A fitted model's guesses for materials that may not exist

We ran ML-r2SCAN+rVV10 on Li2PaBr8 (space group C2/m) and found that its estimated least direct gap is 1.29 eV.
When RbCrLu<sub>2</sub>O<sub>6</sub> (space group No. 55) is calculated with ML-r2SCAN+U, the estimated least direct gap is 0.56 eV.
We ran ML-r2SCAN+rVV10 on RbCeGa3S5O (space group P1) and found that its estimated least direct gap is 0.78 eV.
When TiTa(AsO<sub>4</sub>)<sub>3</sub> (space group No. 14) is calculated with ML-r2SCAN meta-GGA, the estimated least direct gap is 3.54 eV.